Machine-learning estimates, not calculations

compound & theory & work of separation [J/m²] \\
\hline
P6/mmm ZrB2 (11-20) deposited on Pm-3m BaMoO3 (100) & ML-estimated r2SCAN+rVV10 & 2.84 \\
P6/mmm BaAg5 (0001) deposited on P6_3/mmc AuSn (0001) & ML-estimated r2SCAN+rVV10 & 2 \\